Estimated by a model fitted to DFT

Formula, Functional, Remark, Work of separation W_sep [J m⁻²]
Nb2Se9 (001)/BaSnO3 (100), ML-predicted r2SCAN+rVV10, -, 0.33
Fm-3m Pd(111) on P-6m2 LiPd(0001), ML-predicted r2SCAN+rVV10, -, 3.78
Ir2Si (001)/Cu2CdSiSe4 (010), ML-predicted r2SCAN+rVV10, this method failed a lab check: work of separation, 1.21
Pbcn W2C(111) on I4/mmm Sr2TiO4(001), ML-predicted r2SCAN+rVV10, this method failed a lab check: work of separation, 1.48